ML-r2SCAN gives Ba2Zn3AlGe4 in C2 a Drude plasma frequency of 4.1 eV.

ML-r2SCAN predicts that Ca3LaFe8Ni4 in Cmcm has a Drude plasma frequency of 2.7 eV.

ML-r2SCAN predicts that Sr2LiMgGa2 in R3 has a Drude plasma frequency of 2.7 eV.

ML-r2SCAN predicts that Ta2As3 in C2/m has a Drude plasma frequency of 2.9 eV.

ML-r2SCAN predicts that Hf2IrZn in P2_1/m has a Drude plasma frequency of 3.3 eV.

ML-r2SCAN+rVV10 gives Ba2IrY in R3m a Drude plasma frequency of 2.1 eV.

ML-r2SCAN predicts that PtZnIn in F-43m has a Drude plasma frequency of 8.2 eV.

ML-r2SCAN gives SrScAg in Cmcm a Drude plasma frequency of 2.8 eV.

ML-r2SCAN gives Nb4GdPt in C2/m a Drude plasma frequency of 4.1 eV.

ML-r2SCAN predicts that Ca2Mn3IrY4 in Cm has a Drude plasma frequency of 1.5 eV.

ML-r2SCAN gives K4In4Ta5W3O24 in R3m a Drude plasma frequency of 1.8 eV.

ML-r2SCAN gives Ta4AlGaPd18 in R-3 a Drude plasma frequency of 2.2 eV.

ML-r2SCAN+rVV10 gives ZrTiSnSO in P-3m1 a Drude plasma frequency of 4.5 eV.

ML-r2SCAN predicts that BaCoZnP in P4/nmm has a Drude plasma frequency of 4.3 eV.

ML-r2SCAN predicts that Sc2WAl in Fm-3m has a Drude plasma frequency of 4.1 eV.

ML-r2SCAN gives CeCd3 in Fm-3m a Drude plasma frequency of 4.4 eV.